Provenance: each value below was estimated by a machine-learned model emulating the named method, and none was calculated or measured. Some random noise has been added.

Here the neutral-pair binding energy for As occupying one Ga site as a nearest neighbour of Cd at a site normally held by Ga in β-Ga2O3 is given by ML-HSE06 as about 3.8 eV.
The ML-HSE06 prediction for the binding energy (drop in energy from two distant neutral defects to one neutral pair) of a complex of a single Mo interstitial and a vacancy left by a missing Se atom at nearest-neighbour separation in bulk 2H-WSe2 is 2.8 eV.
The ML-HSE06 prediction for the binding energy (drop in energy from two distant neutral defects to one neutral pair) of the Na_Ga substitutional defect as a nearest neighbour of the Ru interstitial in wurtzite GaN is 4.23 eV.
According to ML-HSE06, the pairwise binding energy for hafnon, HfSiO4 containing the vanadium interstitial and a single As atom replacing O as nearest neighbours (remark: all defects neutral) equals 5.39 eV.
The ML-HSE06 binding energy (cost of moving the two defects far apart, all species neutral) for the 1NN complex of the Zn_i defect with C occupying one Sb site in zinc-blende GaSb is 1.2 eV.
Entry for a defect pair in BN (F-43m) with C at an interstitial site next to Pt occupying one B site: ML-HSE06 binding energy (separated minus paired, all defects neutral) = 1.79 eV.
Within the ML-HSE06 approximation, the defect-pair binding energy for a pair of adjacent defects in rhombohedral LaAlO3 comprising the Al vacancy and the F_O substitutional defect (remark: all defects neutral) takes the value 5.26 eV.
The pairing energy (isolated neutral defects minus neutral pair, positive if bound) for Mo at an interstitial site and substitutional Fe on the Ga site side by side in GaN, according to ML-HSE06, is 2.9 eV.
ML-HSE06 neutral-state binding energy for the Ru_Be substitutional defect in the first coordination shell of N substituting for O in BeO: 7.3 eV.
The ML-HSE06 value of the pair stabilization energy (energy saved by combining two neutral defects into a neutral complex) for one Br atom in place of a host O atom next to the Sn_Ga substitutional defect in β-Ga2O3 is -0.38 eV.
Checked the ML-HSE06 binding energy (cost of moving the two defects far apart, all species neutral) for a pair of adjacent defects in bulk 2H-WS2 comprising an extra F atom between lattice sites and Cr at an interstitial site and got 2.25 eV.
For bulk 2H-WSe2 with one Bi atom in place of a host Se atom sitting right next to the Ag_W substitutional defect, the pair binding strength (energy by which the neutral pair lies below its separate neutral constituents) expected from ML-HSE06 is 1.2 eV.
The entry for Ni at an interstitial site and a single Sr atom replacing Si on neighbouring sites in Si2N2O records the ML-HSE06 binding energy (separated minus paired, all defects neutral) as about 6.6 eV.
ML-HSE06 predicts the pair binding energy for the first-neighbour pair formed by the Sb_O substitutional defect and the Nb_Sn substitutional defect in SnO2 (P42/mnm) (remark: all defects neutral) to be 0.0 eV.
ML-HSE06 predicts the defect-pair binding energy (all species neutral, positive for attraction) for the Na interstitial immediately neighbouring substitutional P on the Se site in WSe2 (P63/mmc) to be 1.6 eV.
